compound	space group	case	method	result
Mg2MnN3	Imm2	(010) surface	ML-RPBE	adsorption energy of C by RPBE 3.33 eV
MnFeGe	P63/mmc	(10-10) surface	ML-RPBE	adsorption energy of O by RPBE -0.14 eV
Rb2In2Sb3	P21/c	(100) surface	ML-BEEF-vdW, on RPBE's structures	adsorption energy of OOH by BEEF-vdW 2.95 eV
Fe4In3	R-3m	(11-20) surface	ML-r²SCAN	adsorption energy of O by r2SCAN -0.68 eV
MgZnSn2As4	I-42d	(110) surface	ML-RPBE	adsorption energy of O by RPBE 0.43 eV
MgAl2NiSn8	R3m	(01-18) surface	ML-RPBE	adsorption energy of CO by RPBE -0.85 eV
Nb3Pb4	Immm	(011) surface	an ML model of the study of adsorption in HSE06+D4 (starting from r2SCAN's structures)	adsorption energy of F by HSE06+D4 -1.56 eV
TaVB	Pnma	(100) surface	ML-RPBE	adsorption energy of H by RPBE -0.97 eV
YbPd2Al3	P6/mmm	(30-31) surface	ML-r²SCAN	adsorption energy of N by r2SCAN -1.51 eV
Ca2MgCu4Ga3	P-4m2	(001) surface	ML-RPBE	adsorption energy of H by RPBE -0.22 eV
Ti2CuIn	P4/mmm	(001) surface	ML-r²SCAN	adsorption energy of O by r2SCAN -2.80 eV
AgSi15B8P8	C2	(10-1) surface	ML-RPBE	adsorption energy of O by RPBE -1.10 eV
Cr3RhAl4	P4/mmm	(104) surface	an ML model of the study of adsorption in HSE06+D4 (starting from r2SCAN's structures)	adsorption energy of H by HSE06+D4 -0.82 eV
ThPt5As	P4/mmm	(001) surface	ML-r²SCAN	adsorption energy of O by r2SCAN 1.07 eV
Cu15Ga4	I-43d	(111) surface	ML-r²SCAN	adsorption energy of H by r2SCAN -0.48 eV
MnNi2Pd9	P4/mmm	(117) surface	an ML model of the study of adsorption in HSE06+D4 (starting from r2SCAN's structures)	adsorption energy of H by HSE06+D4 -0.73 eV
ScAu2Sn	Fm-3m	(110) surface	ML-RPBE	adsorption energy of CO by RPBE -0.60 eV
La3Zn3CuO7	C2/m	(100) surface	ML-RPBE	adsorption energy of OOH by RPBE 3.58 eV
In6Ti2O13	R-3	(21-31) surface	ML-r²SCAN	adsorption energy of Cl by r2SCAN -0.03 eV
Ta6In2Si9As6P3	Cmcm	(010) surface	ML-r²SCAN	adsorption energy of H by r2SCAN -0.05 eV
ZrAl3	I4/mmm	(112) surface	an ML model of the study of adsorption in HSE06 (starting from r2SCAN's structures)	adsorption energy of S by HSE06 -2.23 eV
Mn2Pd4As	P-4m2	(114) surface	ML-r²SCAN	adsorption energy of F by r2SCAN -0.98 eV
Bi5CSe4	I4/m	(112) surface	ML-r²SCAN	adsorption energy of N by r2SCAN 0.39 eV
Sr2Sb2S5	Ima2	(051) surface	ML-r²SCAN	adsorption energy of OOH by r2SCAN 3.35 eV
Te5GeB2	I4/mcm	(001) surface	an ML model of the study of adsorption in HSE06+D4 (starting from r2SCAN's structures)	adsorption energy of H by HSE06+D4 0.41 eV
Y6Zn2S	P21/c	(011) surface	ML-RPBE	adsorption energy of N by RPBE -2.77 eV
MnNbSi4	P6/mmm	(11-22) surface	an ML model of the study of adsorption in HSE06+D4 (starting from r2SCAN's structures)	adsorption energy of CO by HSE06+D4 -1.58 eV
FeNi2Ir	Pmmn	(110) surface	ML-r²SCAN	adsorption energy of H by r2SCAN -0.70 eV
CaSc6In4NiSn	P4/nmm	(210) surface	an ML model of the study of adsorption in HSE06 (starting from r2SCAN's structures)	adsorption energy of CO by HSE06 -2.36 eV
Bi3GaO6	Cmc21	(010) surface	an ML model of the study of adsorption in HSE06+D4 (starting from r2SCAN's structures)	adsorption energy of OH by HSE06+D4 1.71 eV
ScZr2ZnO	P4/mmm	(102) surface	an ML model of the study of adsorption in HSE06 (starting from r2SCAN+rVV10's structures)	adsorption energy of O by HSE06 -3.23 eV
Ni3Mg2Pd3	Cmcm	(130) surface	ML-RPBE	adsorption energy of C by RPBE 2.03 eV